Estimates, from a fitted model

Table. ML-estimated volume per atom [Å³].
CeSeIO4 | 18.28
Cr2As2O7 | 12.11
CaHCO3F | 11.82
Mo0.85La0.15S2 | 18.82
europium palladium phosphide EuPdP (P63/mmc) | 20.4
CdC6N5H5S2 | 13.20
KB3H12O2 | 9.64
Sr2Mn2CuSb2O2 | 19.45
KDyH2Al2SO9 | 10.84
SrNa(BS2)3 | 21.9
MgRu2Ge2 | 15.77
CaCu3H6Br2O6 | 11.73
Pbca NiGe0.05P0.95 | 12.72
LaCo2AsN | 14.74
zinc cadmium silver arsenide Zn0.4Cd3.6Ag7As | 18.53
Rb3TiO3(NH2) | 17.18
Ge2NBr5 | 31.2
CsAs3 | 36.0
KNiH3C5S8O2 | 18.31
CsBC4NF9 | 14.74
YbSBrO4 | 15.55
Cs-Mg-Cu compound Cs2Mg2Cu | 43.4
Br0.15Cl2.85Te4 | 31.4
C3Br2 | 19.87